Estimates for ideal, clean interfaces

Ta-ended TaN(10−12) (tungsten carbide type)/Be(0001) interface
functional: ML-estimated r²SCAN+rVV10
remark: this method has passed no lab check, and failed one on pairs that react
work of separation: 3.4 J/m²

TaIr3(100) [Pm-3m]/Y2BiO2(001) [I4/mmm] junction
functional: ML-estimated r²SCAN+rVV10
work of separation: 3.8 J/m²

Hf5Si3(10-10) [P6_3/mcm]/TiNb3O6(10-11) [R-3] junction
functional: ML-estimated r²SCAN+rVV10
remark: this method failed a lab check: work of separation
work of separation: 2.6 J/m²

RbCl(100) [Fm-3m]/ZnS(100) [F-43m] junction
functional: ML-estimated r²SCAN+rVV10
work of separation: 0.4 J/m²

Ti2O(10-10) [P-3m1]/CdO(100) [Fm-3m] junction
functional: ML-estimated r²SCAN+rVV10
remark: this method failed a lab check: work of separation
work of separation: 4.2 J/m²

BaPdS2(010) [Cmcm]/BaWO4(101) [I4_1/a] junction
functional: ML-estimated r²SCAN+rVV10
work of separation: 0.9 J/m²

Cu(111) on CaTiO3(100) (orthorhombic perovskite structure)
functional: ML-estimated r²SCAN+rVV10
remark: this method failed a lab check: a work of adhesion's change between two substrates
work of separation: 0.9 J/m²

Pm-3m LaPb3(111) on P-62m CaAgP(0001)
functional: ML-estimated r²SCAN+rVV10
remark: this method failed a lab check: work of separation
work of separation: 0.8 J/m²